compound & functional & interfacial energy γ [J m⁻²] \\
\hline
WN on GaAs(001) & ML-r2SCAN & -0.90 \\
MoNi4/ZnSe(001) Schottky junction & ML-r2SCAN & 1.41 \\
YPt3 on diamond(001) & ML-r2SCAN & 4.27 \\
ScAs/4H-SiC(000-1) Schottky junction & ML-r2SCAN & 2.15 \\
Zr3In/Si(001) Schottky junction, with interfacial Sb & ML-r2SCAN & -0.16 \\
Ti3SiC2/CdS(0001) Schottky junction & ML-r2SCAN & -2.19 \\
CaAu5 on GaN(0001) & ML-r2SCAN & 0.81 \\
TaC on AlGaSb2(001) & ML-r2SCAN & 1.51 \\
Pt3Si/BeTe(110) Schottky junction & ML-r2SCAN & 0.70 \\
ScAu/SiGe(001) Schottky junction & ML-r2SCAN & 0.27 \\
BaSi6/Si(001) Schottky junction, with interfacial O & ML-r2SCAN & -0.94 \\
YIr2/AlSb(001) Schottky junction & ML-r2SCAN & 0.48 \\
NiB/GaN(10-10) Schottky junction & ML-r2SCAN & 1.32 \\
Mg2Cu/O-terminated diamond(001) Schottky junction & ML-r2SCAN & -4.76 \\
Mo2B/InP(110) Schottky junction & ML-r2SCAN & 1.38 \\
NiP3/c-BN(001) Schottky junction & ML-r2SCAN & 4.19 \\
Sc3RuC4/O-terminated diamond(001) Schottky junction & ML-r2SCAN & -4.89 \\
Mo3Ga/3C-SiC(110) Schottky junction & ML-r2SCAN & 2.60 \\
CoAl/AlN(10-10) Schottky junction & ML-r2SCAN & 2.44 \\
Fe/c-BN(110) Schottky junction & ML-r2SCAN & 5.07 \\
Nb4N5/ZnSe(001) Schottky junction & ML-r2SCAN & 1.21 \\
Zr/AlSb(110) Schottky junction & ML-r2SCAN & -0.27 \\
ScP/AlGaN2(0001) Schottky junction & ML-r2SCAN & 0.75 \\
MgPd/diamond(001) Schottky junction & ML-r2SCAN & 4.50 \\